Estimates for ideal, clean interfaces

compound & method & remark & work of separation [J m⁻²] \\
\hline
Ti(0001) on top of ZrSiO₄(100) & surrogate r²SCAN+rVV10 & this method failed a lab check: a work of adhesion's change between two substrates & 2.11 \\
LaCuO₃(01-12)/NbAs(001) interface & surrogate r²SCAN+rVV10 & - & 6.67 \\
La(001) on LiYF4(112) (scheelite structure) & surrogate r²SCAN+rVV10 & this method failed a lab check: a work of adhesion's change between two substrates & 0.62 \\
SrSb₂O₆(10-11)/KCl(110) interface & surrogate r²SCAN+rVV10 & - & 0.45 \\
Hf₃Te₂(001)/cubic ZnS(100) interface & surrogate r²SCAN+rVV10 & this method failed a lab check: work of separation & 0.45 \\
KH(100)/NaBr(110) interface & surrogate r²SCAN+rVV10 & - & 0.32 \\
Zr₃AlN(001)/TiSi(001) interface & surrogate r²SCAN+rVV10 & - & 2.94 \\
Pd(111) on top of Pd₂Si(10−11) & surrogate r²SCAN+rVV10 & this method has passed no lab check, and failed one on pairs that react & 3.29 \\
P63mc GaN(10-10) on R3m InSe(0001) & surrogate r²SCAN+rVV10 & - & 0.36 \\
Pd₇Se₂(10-1)/CoAsS(010) interface & surrogate r²SCAN+rVV10 & this method failed a lab check: work of separation & 1.9 \\
PbSe(110)/Ba₂ZrO₄(110) interface & surrogate r²SCAN+rVV10 & - & 0.81 \\
FePt(001)/Y₂C(0001) interface & surrogate r²SCAN+rVV10 & - & 3.48 \\
Nb₃Si₂(110)/Ag₂GeS₃(100) interface & surrogate r²SCAN+rVV10 & this method failed a lab check: work of separation & 2.45 \\
Co₂MnSn(110)/tetragonal GeO₂(100) interface & surrogate r²SCAN+rVV10 & this method failed a lab check: work of separation & 1.47 \\
Nb₃Ge(111)/Mo₂B(101) interface & surrogate r²SCAN+rVV10 & - & 4.8 \\
SrHfO₃(010)/ZnGeAs₂(100) interface & surrogate r²SCAN+rVV10 & - & 1.24 \\